Within ML-HSE06, RbK4CuP2 (space group P63/mmc) is found to have an estimated minimum vertical gap between the valence and conduction bands of 1.29 eV.

Within ML-r2SCAN+rVV10, NaPdBr5 (space group C2/c) is found to have an estimated minimum vertical gap between the valence and conduction bands of 0.48 eV.

Within ML-HSE06, Ba2V3F10 (barium vanadium fluoride) (space group C2/m) is found to have an estimated minimum vertical gap between the valence and conduction bands of 3.95 eV.

Mg2RhHfO6 (magnesium rhodium hafnium oxide) (space group P21/c) was studied in ML-HSE06, where its estimated minimum vertical gap between the valence and conduction bands equals 1.55 eV.